Machine-learning estimates, not calculations

At the ML-predicted r2SCAN+rVV10 level, ruthenium dioxide (110)/YCuS2 (100) (remark: this method failed a lab check: work of separation) shows a work of separation per unit area of 2.01 J/m^2. At the ML-predicted r2SCAN+rVV10 level, Fm-3m Cu(100) on Pna21 ZnGeN2(010) (remark: this method failed a lab check: work of separation) shows a work of separation per unit area of 2.07 J/m^2. According to ML-predicted r2SCAN+rVV10, zirconium trisulfide (001)/t-ZrO2 (100) has a work of separation per unit area of 0.58 J/m^2. According to ML-predicted r2SCAN+rVV10, orthorhombic strontium zirconate (001)/thorium dioxide (110) has a work of separation per unit area of 1.27 J/m^2. At the ML-predicted r2SCAN+rVV10 level, iridium oxide (110) covered by titanium aluminide (101) (remark: this method has passed no lab check, and failed one on pairs that react) shows an interface separation energy of 4.64 J/m^2. At the ML-predicted r2SCAN+rVV10 level, magnesium oxide (100)/zinc gallium telluride (100) shows a work of separation per unit area of 0.23 J/m^2. According to ML-predicted r2SCAN+rVV10, silver (110)/dicobalt silicide (100) has a work of separation per unit area of 2.39 J/m^2. At the ML-predicted r2SCAN+rVV10 level, copper diselenide (010)/tellurium trioxide (01-12) (remark: this method failed a lab check: work of separation) shows a work of separation per unit area of 1.18 J/m^2.